Neural-network predictions for materials that may not exist (not calculations)

## TaS₂/single-layer BiOBr junction
ML-r2SCAN+rVV10 with HSE06 band edges results
remark: this method failed a lab check
electron barrier: 1.23 eV

## TiTe₂/single-layer h-BN junction
ML-r2SCAN+rVV10 with HSE06 band edges results
remark: this method failed a lab check
electron barrier: 3.83 eV

## V(110)/single-layer GaTe junction
ML-r2SCAN+rVV10 with HSE06 band edges results
remark: this method failed a lab check
electron barrier: 0.63 eV

## Co(0001)/single-layer α-In₂Se₃ (octahedral In down) junction
ML-r2SCAN+rVV10 with HSE06 band edges results
remark: this method failed a lab check
electron barrier: -0.31 eV

## Ni(100)/single-layer GaTe junction
ML-r2SCAN+rVV10 with HSE06 band edges results
remark: this method failed a lab check
electron barrier: 0.76 eV

## NbC(100)/single-layer BiOCl junction
ML-r2SCAN+rVV10 with HSE06 band edges results
remark: this method failed a lab check
electron barrier: -0.45 eV

## HfSiS/single-layer SnO junction
ML-r2SCAN+rVV10 with HSE06 band edges results
remark: this method failed a lab check
electron barrier: 2.50 eV

## Os(10-10)/single-layer phosphorene junction
ML-r2SCAN+rVV10 with HSE06 band edges results
remark: this method failed a lab check
electron barrier: 0.59 eV

## Pt(110)/single-layer MoSe₂ junction
ML-r2SCAN+rVV10 with HSE06 band edges results
remark: this method failed a lab check
electron barrier: 0.94 eV

## monolayer SnS2 on Pt(100)
ML-r2SCAN+rVV10 with HSE06 band edges results
remark: this method failed a lab check
electron barrier: 0.40 eV

## Pt₃Sn(111)/single-layer antimonene junction
ML-r2SCAN+rVV10 with HSE06 band edges results
remark: this method failed a lab check
electron barrier: 0.82 eV

## As(01-12)/single-layer PtTe₂ junction
ML-r2SCAN+rVV10 with HSE06 band edges results
remark: this method failed a lab check
electron barrier: 0.56 eV

## monolayer MoSSe (Se side down) on ZrSiSe
ML-r2SCAN+rVV10 with HSE06 band edges results
remark: this method failed a lab check
electron barrier: 1.35 eV

## monolayer GaTe on Ru(11-20)
ML-r2SCAN+rVV10 with HSE06 band edges results
remark: this method failed a lab check
electron barrier: 0.88 eV

## Sn(101)/single-layer MoTe₂ junction
ML-r2SCAN+rVV10 with HSE06 band edges results
remark: this method failed a lab check
electron barrier: 0.57 eV

## monolayer HfSe2 on NiSi2(110)
ML-r2SCAN+rVV10 with HSE06 band edges results
remark: this method failed a lab check
electron barrier: 0.30 eV

## monolayer MoS2 on Cu(110)
ML-r2SCAN+rVV10 with HSE06 band edges results
remark: this method failed a lab check
electron barrier: 0.49 eV

## Ag(110)/single-layer WSSe (S side down) junction
ML-r2SCAN+rVV10 with HSE06 band edges results
remark: this method failed a lab check
electron barrier: 0.29 eV

## monolayer GeS on Os(10-10)
ML-r2SCAN+rVV10 with HSE06 band edges results
remark: this method failed a lab check
electron barrier: 0.79 eV

## TiN(100)/single-layer MoS₂ junction
ML-r2SCAN+rVV10 with HSE06 band edges results
remark: this method failed a lab check
electron barrier: 0.13 eV

## AuIn₂(111)/single-layer ZrS₃ junction
ML-r2SCAN+rVV10 with HSE06 band edges results
remark: this method failed a lab check
electron barrier: 0.10 eV

## TaC(100)/single-layer WSSe (S side down) junction
ML-r2SCAN+rVV10 with HSE06 band edges results
remark: this method failed a lab check
electron barrier: 0.19 eV

## CoSi₂(111)/single-layer GaTe junction
ML-r2SCAN+rVV10 with HSE06 band edges results
remark: this method failed a lab check
electron barrier: 1.27 eV

## Nb(110)/single-layer h-BN junction
ML-r2SCAN+rVV10 with HSE06 band edges results
remark: this method failed a lab check
electron barrier: 1.95 eV

## monolayer MoSi2N4 on NiTe2
ML-r2SCAN+rVV10 with HSE06 band edges results
remark: this method failed a lab check
electron barrier: 0.95 eV

## Ru(10-10)/single-layer SnSe₂ junction
ML-r2SCAN+rVV10 with HSE06 band edges results
remark: this method failed a lab check
electron barrier: 0.38 eV

## Zn(10-10)/single-layer Sb₂Te₃ junction
ML-r2SCAN+rVV10 with HSE06 band edges results
remark: this method failed a lab check
electron barrier: -0.15 eV

## monolayer SnO on Cu3Au(111)
ML-r2SCAN+rVV10 with HSE06 band edges results
remark: this method failed a lab check
electron barrier: 1.48 eV

## Cu(100)/single-layer ZrS₃ junction
ML-r2SCAN+rVV10 with HSE06 band edges results
remark: this method failed a lab check
electron barrier: 0.25 eV

## NbN(100)/single-layer Bi₂Se₃ junction
ML-r2SCAN+rVV10 with HSE06 band edges results
remark: this method failed a lab check
electron barrier: -0.86 eV

## monolayer TiS3 on RuAl(110)
ML-r2SCAN+rVV10 with HSE06 band edges results
remark: this method failed a lab check
electron barrier: 0.04 eV

## In(001)/single-layer MoSSe (S side down) junction
ML-r2SCAN+rVV10 with HSE06 band edges results
remark: this method failed a lab check
electron barrier: 0.26 eV